Rough figures, taken from calculations and perturbed at random

Q: What does approximate HSE06 give for the Sr–vacancy pair moving on the Zr sublattice in monoclinic ZrO2 in P2_1/c (net charge -6) (remark: The guest and the vacancy have formal charges of one sign, so they may repel, and be kept together only by the definition)?
A: The [0 1 0] migration barrier is 2.63 eV.